Surrogate-model predictions

[estimated HSE] HfO2 in Pca21, Ta on Hf's site next to interstitial Na (remark: shallow levels aren't counted): (0/+) thermodynamic transition level above the valence band edge = 4.87 eV